Formula, Space group, Case, Theory, Remark, Result
YTe2, P-3m1, (0001) surface, ML-r²SCAN+D4, -, work function 6.20 eV
Fe6Mg, "R-3m, No. 166", -, "ML-r²SCAN, quasi-harmonic to first order", -, mean linear thermal expansion at 300 K by r2SCAN 12.5 10⁻⁶/K
Na2TlCl3, "Pmc21, No. 26", at 300 K, ML-DFT-r2SCAN, -, isotopically pure lattice thermal conductivity 0.60 W/(m K)
β-Ga2O3/β-Al1.5Ga0.5O3 on β-Al1.25In0.25Ga0.5O3(001), -, -, an ML model of a dielectric-dependent hybrid + SOC, this method failed a lab check, electron barrier from the first layer into the second 1.34 eV